Formula	Theory	Remark	Electron Schottky barrier [eV]
Fm-3m LaS(100)/Pbam PbZrO3(011) interface	ML-r²SCAN+rVV10 with HSE06 band edges	this method failed a lab check	0.06
P42/mnm MoO2(100) on P4/nmm NdOBr(001)	ML-r²SCAN+rVV10 with HSE06 band edges	this method failed a lab check; 4f levels left out	3.89
I41md TaAs(101)/C2/c Nb2O5(001) interface	ML-r²SCAN+rVV10 with HSE06 band edges	this method failed a lab check	0.32
Fm-3m Co(111)/P21/m In6S7(001) interface	ML-r²SCAN+rVV10 with HSE06 band edges	this method failed a lab check	0.07
I4/mcm CuAl2(110)/F-43m GaP(110) interface	ML-r²SCAN+rVV10 with HSE06 band edges	this method failed a lab check	1.26
P63/mmc La(0001)/R-3m KLaO2(10-14) interface	ML-r²SCAN+rVV10 with HSE06 band edges	this method failed a lab check	0.92
Pm-3m ScPt(110)/Fm-3m RbBr(100) interface	ML-r²SCAN+rVV10 with HSE06 band edges	this method failed a lab check	1.05
Pnma Ni2Si(100) on P3221 SiO2(01-11), fit 3	ML-r²SCAN+rVV10 with HSE06 band edges	this method failed a lab check	3.79
Fm-3m Th(110)/Fm-3m MgO(100) interface	ML-r²SCAN+rVV10 with HSE06 band edges	this method failed a lab check	1.98
P63/mcm Hf5Ge3(10-10)/Fm-3m Na2Se(110) interface	ML-r²SCAN+rVV10 with HSE06 band edges	this method failed a lab check	0.06
Pm-3m Sr3SnO(100) on R-3m LaCuO2(01-12)	ML-r²SCAN+rVV10 with HSE06 band edges	this method failed a lab check	0.93
Fm-3m Co2FeAl(100)/Pmc21 AlGaN2(100) [wurtzite (11-20)] interface	ML-r²SCAN+rVV10 with HSE06 band edges	this method failed a lab check	2.03
Pm-3m YPt3(100)/F-43m BAs(100) interface	ML-r²SCAN+rVV10 with HSE06 band edges	this method failed a lab check	1.43
Pm-3m LaSn3(100)/Pmn21 Cu2HgSiSe4(010) interface	ML-r²SCAN+rVV10 with HSE06 band edges	this method failed a lab check	0.03
Pnma IrSi(010)/R-3m BaNiF6(11-20) interface	ML-r²SCAN+rVV10 with HSE06 band edges	this method failed a lab check	0.52
P63/mmc MnSb(10-10)/Fm-3m LiCl(100) interface	ML-r²SCAN+rVV10 with HSE06 band edges	this method failed a lab check	4.48
P63/mmc Ta2AlC(0001)/Aea2 Si2CN4(100) interface	ML-r²SCAN+rVV10 with HSE06 band edges	this method failed a lab check	2.83
Pm-3m ScRh3(100)/Pnma K2SO4(100) interface	ML-r²SCAN+rVV10 with HSE06 band edges	this method failed a lab check	2.50
R-3c Ti2O3(0001)/Fd-3m Ge(100) interface, fit 3	ML-r²SCAN+rVV10 with HSE06 band edges	this method failed a lab check	0.76
Fm-3m Cu(100)/Pnma GeS(100) interface	ML-r²SCAN+rVV10 with HSE06 band edges	this method failed a lab check	0.70
Fm-3m PaN(100)/Pnma NaMgF3(101) interface	ML-r²SCAN+rVV10 with HSE06 band edges	this method failed a lab check	1.60
Fm-3m Ni(111)/P63/mmc MoSe2(0001) interface	ML-r²SCAN+rVV10 with HSE06 band edges	this method failed a lab check	0.60
Fm-3m Ag(111) on Pm-3m K3OI(100)	ML-r²SCAN+rVV10 with HSE06 band edges	this method failed a lab check	0.68
Pm-3m HoHg(100)/I41/a BaWO4(001) interface	ML-r²SCAN+rVV10 with HSE06 band edges	this method failed a lab check; 4f levels left out	0.84
P42/nmc Nb4O5(100)/F-43m ZnTe(110) interface	ML-r²SCAN+rVV10 with HSE06 band edges	this method failed a lab check	0.99
Fm-3m TiN(100)/P212121 BaSiO3(001) interface	ML-r²SCAN+rVV10 with HSE06 band edges	this method failed a lab check	1.02
I41/amd YSi2(001)/I4/mmm Rb2HgO2(001) interface	ML-r²SCAN+rVV10 with HSE06 band edges	this method failed a lab check	2.64
C2/c Pd5B2(100) on P42/mnm SnO2(110)	ML-r²SCAN+rVV10 with HSE06 band edges	this method failed a lab check	-0.21
P63/mmc TiSe(10-10)/Ama2 Sr2GeSe4(010) interface, fit 3	ML-r²SCAN+rVV10 with HSE06 band edges	this method failed a lab check	1.11
Fm-3m Au(110)/P-3m1 SrZn2P2(10-11) interface	ML-r²SCAN+rVV10 with HSE06 band edges	this method failed a lab check	0.83
Pm-3n V3Sn(100)/R-3m RbNdSe2(10-11) interface	ML-r²SCAN+rVV10 with HSE06 band edges	this method failed a lab check; 4f levels left out	0.41
I4/mcm Cr5B3(112) on Ia-3d Y3Al5O12(100)	ML-r²SCAN+rVV10 with HSE06 band edges	this method failed a lab check	1.82